intermetallic In<sub>3</sub>Pd<sub>2</sub>Zn<sub>9</sub> (Immm) by ML-r2SCAN, quasi-harmonic to first order => average linear CTE at 300 K (r2SCAN) 20 ×10⁻⁶ K⁻¹
intermetallic TiOsV<sub>2</sub> (P4/mmm), (111) face by ML-r2SCAN => work function φ 4.4 eV
Pb(111) on BeAl2O4(100) (olivine structure) by ML-r2SCAN+rVV10 with HSE06 band edges => φ<sub>Bn</sub> 4.9 eV
a-GaBO<sub>3</sub>/InSb by ML-r2SCAN with hybrid band edges (remark: a learned potential made the glass; this method failed a lab check) => conduction band offset of GaBO<sub>3</sub> with respect to InSb 2.7 eV
Ca<sub>6</sub>TaTi<sub>2</sub>Sb<sub>3</sub>O<sub>18</sub> (P3m1) by ML-HSE06 => predicted band gap E<sub>g</sub> 2.2 eV
cubic Laves phase ZrW<sub>2</sub>(100) on a cubic GaAs(110) substrate by ML-r2SCAN+rVV10 (remark: this method failed a lab check) => work of separation 3.2 J/m2
cubic Ca<sub>3</sub>SnO(110) on a bcc Li(100) substrate by ML-r2SCAN+rVV10 (remark: this method failed a lab check) => work of separation 0.9 J/m2
P-3m1 Ti2O(01-11) on Fd-3m Si(110), fit 4 by ML-r2SCAN+rVV10 with HSE06 band edges (remark: this method failed a lab check) => φ<sub>Bn</sub> 0.6 eV
bilayer CrVS4 by ML-r2SCAN+rVV10 (remark: this method failed a lab check) => work of separation 0.36 J/m2
Sr<sub>4</sub>Sc<sub>8</sub>Ta<sub>2</sub>Ga<sub>15</sub>Sb (Immm) by ML-r2SCAN => electron-phonon resistivity at 300 K 97 micro-ohm cm
Sr<sub>3</sub>GeSe<sub>4</sub> (Pmn2<sub>1</sub>), neutral point defect V<sub>Se</sub>, under selenium-rich conditions by ML-r2SCAN+rVV10 => ΔE<sub>f</sub> 3.8 eV
CoTh4Se8 (C2/m), Co and Th on each other's sites, charge: 0 by ML-r2SCAN => formation energy of a pair of neighbouring anti-site defects 2.8 eV
Hf(0001) on top of BN(110) (zinc blende structure) by ML-r2SCAN+rVV10 with HSE06 band edges => φ<sub>Bn</sub> 3.2 eV
Ge<sub>7</sub>Ta<sub>4</sub>O<sub>24</sub> (C2/m) by ML-r2SCANh => heat of formation -2.3 eV atom⁻¹
calcium palladium boride (CaPd<sub>2</sub>B) (P6<sub>2</sub>22), (11-22) face by ML-r2SCAN => work function φ 3.5 eV
Sc3FeSe6 (R-3) by ML-r2SCAN => bulk modulus B<sub>0</sub> 59 GPa
Li<sub>4</sub>Ti<sub>3</sub>Fe<sub>10</sub>Sb<sub>9</sub>O<sub>44</sub> (P2<sub>1</sub>), for T = 300 K by ML-r2SCAN+U => monoisotopic lattice thermal conductivity 6 W/m·K
lutetium gallium nitride (Lu<sub>3</sub>GaN<sub>2</sub>) (Pbam) by ML-r2SCAN => electron-phonon resistivity at 300 K 32 micro-ohm cm
ZnSiHgSe<sub>4</sub> (Pca2<sub>1</sub>) by ML-r2SCAN => isotopically pure average lattice thermal conductivity at 300 K (r2SCAN, BTE) 1.2 W/m·K
Cu3GeS4 (Pmn21) by ML-r2SCAN => bulk modulus B<sub>0</sub> 85 GPa
CrWO6 (C2/m), (10-1) surface, from the bulk band edges by ML-r2SCAN => VBM depth below vacuum 8.6 eV
ScMnCrSn (F-43m) by ML-r2SCAN, quasi-harmonic to first order => average linear CTE at 300 K (r2SCAN) 17 ×10⁻⁶ K⁻¹
ZrGeO<sub>4</sub> (zirconium orthogermanate) (I4<sub>1</sub>/a), point defect H<sub>i</sub>, in the growth environment that most promotes this defect by ML-r2SCAN with HSE06 band edges (remark: further charges may be stable) => defect formation energy at mid-gap 1.0 eV
crystalline Cu3Pd on amorphous ZrO2 with 2 O/nm² between them by ML-r2SCAN (remark: a learned potential made the glass) => unrelaxed W<sub>sep</sub> 1.9 J/m2